Estimates for ideal, clean interfaces

{"compound": "CsCl-type PrHg(110)/cubic MgAu(110)", "method": "surrogate r2SCAN+rVV10", "W_sep [J m-2]": 1.73}
{"compound": "P6/mmm LaCu2(0001) on P4/nmm Ba2OTe(001)", "method": "surrogate r2SCAN+rVV10", "remark": "this method failed a lab check: work of separation", "W_sep [J m-2]": 0.72}